According to ML-r²SCAN, the a-SiO₂/V₃Re interface (remark: a learned potential made the glass) has an unrelaxed interfacial separation energy per unit area of 2.34 J m⁻².
At the ML-r2SCAN+rVV10 level, the (101̄7) face of In₂Ba₂Te₃ in R3̄m shows an E_surf of 0.35 J m⁻².
At the ML-r2SCAN with HSE06 band edges level, the Si(110)–Er₅Si₃ interface, with Ba segregated at the interface (remark: this method failed a lab check; 4f levels left out) shows an n-type Schottky barrier of 0.41 eV.
According to ML-r2SCAN+rVV10, Mg2Al2Te2SeS2 in P-3m1 has a rigidity modulus of 20.1 GPa.
According to ML-r2SCAN+U and HSE06, CrSbO₄ in Pna2₁ has an electronic contribution to the dielectric constant of 4.46.
At the ML-r2SCAN+rVV10 with HSE06 band edges level, an Al(110)/CdZnTe₂(100) [zincblende (110)] stack (remark: this method failed a lab check) shows an n-type Schottky barrier of 0.69 eV.
At the ML-r2SCAN with hybrid band edges level, an a-Ta₀.₇Zr₀.₃O₂.₃₅/Si stack (remark: a learned potential made the glass; this method failed a lab check) shows a CBO (barrier for electrons) of 0.74 eV.
According to ML-HSE06, TiAl2O5 in Cmcm has a rigidity modulus of 106 GPa.